Estimates from a network trained on simulations for real and hypothetical materials:

ML-r²SCAN run on SrRhGa₃ [Cmcm, No. 63] finished: formation energy with spin-orbit coupling = -0.63 eV/atom
ML-r²SCAN run on Ta₆WPd [I4/mmm, No. 139] finished: formation energy with spin-orbit coupling = -0.13 eV/atom